This document contains no calculations or measurements, only machine-learned estimates of what each named method would give. Some random noise has been added.

At the surrogate r²SCAN+rVV10 level, the impurity-modified work of separation for Li2O(110) covered first with boron at an areal density of 11.9 nm^-2 and then with Zn(0001) (remark: this method failed a lab check: a work of adhesion's change between two substrates) is 1.06 J/m².
The short answer is that the surrogate r2SCAN relaxed separation energy per unit area for TiN(001) bonded to Ti-terminated Ti3AlC2(0001) with aluminum at a dose of 1.1e15 cm^-2 in between (remark: not checked against measurements) is 1.2 J/m².
With exchange and correlation described by surrogate r²SCAN+rVV10, the film-substrate work of separation (including relaxation, with the impurity remaining on the surface where it is more stable) for the Ni(001)/PdCoO2(01-12) interface with 13.8 fluorine atoms per square nanometre (remark: this method has passed no lab check, and failed one on pairs that react) is 1.1 J/m².
Surrogate r²SCAN+rVV10 | Ca(111) deposited over 8.9 atoms/nm² of sulfur on B-terminated W2B(001) (remark: this method has passed no lab check, and failed one on pairs that react) | relaxed work of separation | 0.95 J/m²
The relaxed work of separation (cost per unit area of detaching the film, with the impurity on the more favourable face) for the Co(0001)/Al-terminated LiAlO2(101) junction incorporating aluminum at a coverage of 0.25 ML (remark: this method failed a lab check: a work of adhesion's change between two substrates), according to surrogate r²SCAN+rVV10, is 2.4 J/m².
With exchange and correlation described by surrogate r2SCAN, the relaxed interfacial work of separation for TiN(001) bonded to Ta2C(01-11) with carbon at a dose of 6.7e14 cm^-2 in between (remark: not checked against measurements) is about 1.11 J/m².
Note that the surrogate r2SCAN relaxed work of adhesion for the In(101)/ZrC(001) boundary decorated with oxygen impurities at 1.2e15 cm⁻² (remark: not checked against measurements) is 1.01 J/m².
Based on surrogate r²SCAN+rVV10, the work of separation for the Pt(001)-on-α-cristobalite-type SiO2(101) interface carrying an amount of fluorine equivalent to 0.58 ML (remark: this method failed a lab check: a work of adhesion's change between two substrates) is estimated at 0.4 J/m².
